# Estimates from a network trained on simulations for real and hypothetical materials

[ML-r2SCAN+U] MgGaCrO₄ (P4₁22), T = 300 K: heat capacity weighted anharmonic linewidth percent of frequency = 0.65
[ML-r2SCAN meta-GGA] LaAl₃F₁₂ (P2₁/c), T = 300 K: heat capacity weighted anharmonic linewidth percent of frequency = 3.10
[ML-r2SCAN meta-GGA] CuGa3P2S2 (P-4m2), at 300 K: heat capacity weighted anharmonic linewidth percent of frequency = 1.27
[ML-r2SCAN meta-GGA] LiNbO₃ (LN) (R3c), T = 300 K: heat capacity weighted anharmonic linewidth percent of frequency = 3.16
[ML-r2SCAN+U] LaCrSeO₆ (P3̄1c), T = 300 K: heat capacity weighted anharmonic linewidth percent of frequency = 1.08
[ML-r2SCAN meta-GGA] MgBeGe2As4 (I-4), at 300 K: heat capacity weighted anharmonic linewidth percent of frequency = 0.42
[ML-r2SCAN+rVV10] AgCuSiSe₃ (Cc), T = 300 K: heat capacity weighted anharmonic linewidth percent of frequency = 5.43
[ML-r2SCAN meta-GGA] MnScAlS4 (Imma), at 300 K: heat capacity weighted anharmonic linewidth percent of frequency = 2.11
[ML-r2SCAN meta-GGA] CaRh₂TiO₆ (R3), T = 300 K: heat capacity weighted anharmonic linewidth percent of frequency = 1.41
[ML-r2SCAN meta-GGA] InF₃ (indium(III) fluoride) (Cmcm), T = 300 K: heat capacity weighted anharmonic linewidth percent of frequency = 4.45
[ML-r2SCAN meta-GGA] Cu2ZnGeSe2S2 (Pmn21), at 300 K: heat capacity weighted anharmonic linewidth percent of frequency = 2.49
[ML-r2SCAN meta-GGA] Y₃MnGaO₇ (P6₃), T = 300 K: heat capacity weighted anharmonic linewidth percent of frequency = 2.90
[ML-r2SCAN meta-GGA] SrO₂ (strontium peroxide) (C2/c), T = 300 K: heat capacity weighted anharmonic linewidth percent of frequency = 2.78
[ML-r2SCAN meta-GGA] Na₇VN₄ (P4₂/nmc), T = 300 K: heat capacity weighted anharmonic linewidth percent of frequency = 3.45
[ML-r2SCAN meta-GGA] ordered ZnSe₀.₈S₀.₂ (Immm), T = 300 K: heat capacity weighted anharmonic linewidth percent of frequency = 6.70
[ML-r2SCAN+U] ZrSn₂O₆ (P4₂/mnm), T = 300 K: heat capacity weighted anharmonic linewidth percent of frequency = 1.12